At the ML-r²SCAN level, Sr2Au6AlSi (R-3m) shows an intraband plasma frequency of 4.57 eV.